Estimates for ideal, clean interfaces

Crystal  Theory  Remark  Work of separation (WoS) [J m-2]
hexagonal Hf5Si3 (10-10)/rhombohedral Ga2O3 (01-12)  surrogate r²SCAN+rVV10  this method failed a lab check: work of separation  3.23
I4/mcm Ni2B(110) on P63/mmc NiAs(10-10)  surrogate r²SCAN+rVV10  -  3.16
Pm-3n Nb3Te(100) on P213 RhSi(100)  surrogate r²SCAN+rVV10  -  3.4
cubic Co2FeAl (110)/trigonal CaCd2Sb2 (0001)  surrogate r²SCAN+rVV10  this method failed a lab check: work of separation  1.73
tetragonal MnPt (101)/rhombohedral Ba3P2O8 (0001)  surrogate r²SCAN+rVV10  this method failed a lab check: work of separation  0.49
Im-3m W(100) on Fm-3m Pt(111)  surrogate r²SCAN+rVV10  -  5.85
Pnma LaGaO3(100) on Fd-3m Si(110)  surrogate r²SCAN+rVV10  -  2.03
I4/mmm In(001) on P63/mmc Zr(0001)  surrogate r²SCAN+rVV10  -  2.55
cubic CsPbF3 (110)/hexagonal YSF (0001)  surrogate r²SCAN+rVV10  -  0.83
rhombohedral PtCoO2 (01-12)/hexagonal Re (10-10)  surrogate r²SCAN+rVV10  -  3.28
cubic Pb (111)/cubic SrSe (100)  surrogate r²SCAN+rVV10  this method failed a lab check: work of separation  0.47
tetragonal Mo2N (100)/trigonal SrZn2As2 (10-11)  surrogate r²SCAN+rVV10  this method failed a lab check: work of separation  1.47